Machine-learning estimates, not calculations

4H-SiC, complex formed by Ti replacing Si and Cl replacing C (Ti_Si–Cl_C) / ML-estimated HSE06 / binding energy (positive if they attract) (Fermi level at mid-gap): 1.2 eV
monoclinic HfO2, complex formed by Te replacing O and Lu replacing Hf (Te_O–Lu_Hf) / surrogate HSE06 / binding energy (positive if they attract) (Lu_Hf(-1) + Te_O(+4) → Lu_Hf–Te_O(+3)): 1.41 eV
corundum Al2O3 (space group R-3c), interstitial C (C_i) diffusion, q=+2 / estimated r2SCAN / migration barrier: 2.56 eV